Calculated results with some random noise added

{"compound": "monoclinic HfO2", "space_group": "P21/c", "system": "extra F atom between lattice sites directly beside a single Sr atom replacing Hf", "method": "approximate HSE06", "remark": "Sr_Hf–F_i(-1) can rearrange into a lower defect; the host may rearrange around Sr_Hf–F_i(-1); Sr_Hf–F_i can rearrange into a lower defect", "ε(-1/-3) referenced to the valence band edge [eV]": 2.14}
{"compound": "wurtzite GaN", "system": "complex of As at a N site and Be replacing a Ga atom", "method": "approximate HSE06", "remark": "As_N–Be_Ga can rearrange into a lower defect", "ε(+2/+1) referenced to the valence band edge [eV]": 0.35}